Crystal & Symmetry & Case & Theory & Remark & Result \\
\hline
rhombohedral Na$_{3}$Y$_{3}$TeS$_{8}$ & R-3m & - & ML-r²SCAN shifted to the HSE06 gap & - & real refractive index (589 nm) 2.72 \\
orthorhombic intermetallic Sr$_{2}$Sn & Pnma & - & ML-r²SCAN & - & universal anisotropy factor A$_{U}$ 0.40 \\
monoclinic thulium scandium iron oxide (Tm$_{15}$Sc$_{2}$Fe$_{3}$O$_{30}$) & P2$_{1}$/c & - & ML-r²SCAN+U & - & F$_{vib}$(100 K) 58.4 meV atom⁻¹ \\
monoclinic C$_{3}$H$_{9}$Br$_{3}$GaOP & Cc & - & ML-r²SCAN+rVV10 & - & universal anisotropy factor A$_{U}$ 1.00 \\
RbMgCl3 & P63/mmc & - & ML-r²SCAN+rVV10 & - & F$_{vib}$(100 K) 22.3 meV atom⁻¹ \\
orthorhombic Li$_{2}$RhGeO$_{6}$ & Pnn2 & - & ML-r²SCAN & - & polaron effective mass m*$_{p}$ (electron) 2.72 mₑ \\
tetragonal lanthanum aluminum silver germanide (La$_{2}$Al$_{3}$AgGe$_{4}$) & P-4m2 & - & ML-r²SCAN & - & width of the hyperbolic region 0.153 eV \\
SrCa2Sb2 & P-3m1 & - & ML-r²SCAN+rVV10 & - & F$_{vib}$(298 K) -48 meV atom⁻¹ \\
Hf4BeO2 & Cmcm & - & ML-r²SCAN & - & mean acoustic wave velocity 3.20 km/s \\
trigonal Sr$_{9}$Sb$_{4}$P$_{2}$ & P-3m1 & - & ML-r²SCAN+rVV10 shifted to the HSE06 gap & - & refractive index at 589 nm for light polarized along c 3.76 \\
Be2SnSiP4 & R3 & at 300 K & ML-r²SCAN & - & heat-capacity-weighted anharmonic phonon linewidth as a percentage of frequency 0.32 \\
tetragonal strontium tin oxide (Sr$_{4}$Sn$_{3}$O$_{10}$) & I4/mmm & - & ML-HSE & - & electronic polarizability 26.0 Å³ per formula unit \\
tetragonal rubidium silver zinc selenide (RbAgZnSe$_{2}$) & I4$_{1}$/a & - & ML-r²SCAN+rVV10 & - & hole density-of-states effective mass 1.79 mₑ \\
monoclinic intermetallic Ca$_{3}$Mg$_{2}$Zn$_{2}$ & C2/m & - & ML-r²SCAN & - & −Re(ε)/Im(ε) at a wavelength of 633 nm 1.59 \\
NbBrCl3 & C2/m & - & ML-r²SCAN+SOC & - & r²SCAN bandgap including SOC 1.19 eV \\
monoclinic SrHfAl$_{4}$Si$_{2}$O$_{13}$ & C2/c & - & ML-r²SCAN & - & magnetic moment 0.000 μB/atom \\
tetragonal barium hafnium oxide (Ba$_{4}$Hf$_{3}$O$_{10}$) & I4/mmm & Ga dopant on a Hf site (Ga$_{\mathrm{Hf}}$), in the growth that favours it most & ML-r²SCAN with HSE06 band edges & further charges may be stable & defect formation energy ΔH$_{D}$,q (q = 0, E$_{F}$ = E$_{V}$) 1.62 eV \\
orthorhombic hafnium gold aluminum germanide (Hf$_{2}$Au$_{3}$Al$_{4}$Ge$_{2}$) & Cmmm & - & ML-r²SCAN & - & interband contribution to ε$_{2}$ at 5 eV 8.7 \\
cubic Li$_{2}$O (lithium oxide) & Fm-3m & Co dopant on a Li site (Co$_{\mathrm{Li}}$), in the growth that favours it most & ML-r²SCAN with HSE06 band edges & further charges may be stable & defect formation energy ΔH$_{D}$,q (q = +2, E$_{F}$ = E$_{V}$) -2.71 eV \\
monoclinic intermetallic MgSn & P2/m & - & ML-r²SCAN & - & Poisson's ratio ν 0.336 \\
hexagonal intermetallic YPdSn & P6$_{3}$mc & - & ML-r²SCAN & - & heat capacity per unit mass at constant volume and 298 K 0.231 J/g·K \\
orthorhombic Sr$_{2}$Zn$_{3}$Cu$_{3}$Ru$_{8}$O$_{24}$ & Cmmm & - & ML-r²SCAN & - & F$_{vib}$(200 K) 54.2 meV atom⁻¹ \\
trigonal Pr$_{2}$O$_{2}$(CN$_{2}$) & P-3m1 & - & ML-r²SCAN & - & F$_{vib}$(100 K) 78.8 meV atom⁻¹ \\
monoclinic Ca$_{10}$As$_{2}$S$_{7}$(131) surface & C2/m & - & ML-r²SCAN & - & predicted band gap energy at the crystal face 1.25 eV \\